Surrogate-model predictions

Formula  Symmetry  System  Theory  Result
Si3N4  P63/m  interstitial Sb diffusion, β-phase, charge +1  surrogate HSE06  long-range migration barrier 0.1 eV
wurtzite AlN  -  Se on N moving with a neighbouring V_N in charge state +2  estimated r2SCAN  migration barrier 4.86 eV
YOF  -  S atom at an interstitial site in charge state 0, rhombohedral  surrogate HSE06  migration barrier 1.12 eV
Ir  -  interstitial B atom, fcc  ML-r2SCAN  diffusion barrier 1.31 eV